Crystal  Functional  Remark  Effective work function (EWF) [eV]
interface between YTi and a-Al2O3  ML-DFT (r2SCAN)  a learned potential made the glass; this method failed a lab check  3.4
interface between crystalline TaVN2 and a-SiO2  ML-DFT (r2SCAN)  a learned potential made the glass; this method failed a lab check  3.5
interface between Tc3Mo and a-HfSiO4, with 7 O/nm² at the interface  ML-DFT (r2SCAN)  a learned potential made the glass; this method failed a lab check  5.1
interface between TcY and a-Al2O3  ML-DFT (r2SCAN)  a learned potential made the glass; this method failed a lab check  3.4
interface between crystalline PtNb and a-HfO2  ML-DFT (r2SCAN)  a learned potential made the glass; this method failed a lab check  4.2
interface between crystalline TaWN2 and a-HfO2  ML-DFT (r2SCAN)  a learned potential made the glass; this method failed a lab check  4.6
interface between SbW and a-HfO2, with 2 O/nm² at the interface  ML-DFT (r2SCAN)  a learned potential made the glass; this method failed a lab check  4.7
interface between BiPb and a-Al2O3, with 7 O/nm² at the interface  ML-DFT (r2SCAN)  a learned potential made the glass; this method failed a lab check  5.1
interface between CaPt and a-HfO2, with 2 O/nm² at the interface  ML-DFT (r2SCAN)  a learned potential made the glass; this method failed a lab check  3.7
interface between MgZr and a-HfO2  ML-DFT (r2SCAN)  a learned potential made the glass; this method failed a lab check  3.3
interface between IrNi and a-Al2O3  ML-DFT (r2SCAN)  a learned potential made the glass; this method failed a lab check  4.7
interface between Ta3Zn and a-HfO2, with 2 O/nm² at the interface  ML-DFT (r2SCAN)  a learned potential made the glass; this method failed a lab check  3.9